Crystal & Functional & Remark & Formation energy per atom (E$_{form}$) [eV/atom] \\
\hline
non-crystalline B$_{0.48}$Si$_{0.38}$Al$_{0.14}$O$_{1.69}$ & ML-r²SCAN+rVV10 & a learned potential made the glass & -2.78 \\
non-crystalline Sb$_{0.66}$In$_{0.19}$Ge$_{0.15}$ & ML-r²SCAN+rVV10 & a learned potential made the glass & 0.06 \\
non-crystalline Te$_{0.63}$Se$_{0.31}$Ge$_{0.06}$ & ML-r²SCAN+rVV10 & a learned potential made the glass & 0.07 \\
non-crystalline Si$_{0.39}$Sr$_{0.31}$Te$_{0.16}$Al$_{0.14}$O$_{1.62}$ & ML-r²SCAN+rVV10 & a learned potential made the glass & -2.83 \\
non-crystalline Ta$_{0.8}$Ti$_{0.14}$Zr$_{0.06}$O$_{2.4}$ & ML-r²SCAN+rVV10 & a learned potential made the glass & -3.10 \\
non-crystalline Si$_{0.95}$Hf$_{0.05}$O$_{x}$ & ML-r²SCAN+rVV10 & a learned potential made the glass & -3.00 \\
non-crystalline Te$_{0.71}$Sb$_{0.25}$Pb$_{0.04}$ & ML-r²SCAN+rVV10 & a learned potential made the glass & 0.02 \\
non-crystalline Sn$_{0.65}$Zr$_{0.35}$O$_{2}$ & ML-r²SCAN+rVV10 & a learned potential made the glass & -2.40 \\
amorphous Co47Fe25W28 & ML-r²SCAN & a learned potential made the glass & 0.25 \\
non-crystalline Al$_{0.64}$Ta$_{0.21}$Ti$_{0.15}$O$_{1.78}$ & ML-r²SCAN+rVV10 & a learned potential made the glass & -3.19 \\
non-crystalline Si$_{0.68}$Na$_{0.24}$Al$_{0.08}$O$_{1.6}$ & ML-r²SCAN+rVV10 & a learned potential made the glass & -2.90 \\
amorphous Ge13Sn4Se83 & ML-r²SCAN+rVV10 & a learned potential made the glass & -0.07 \\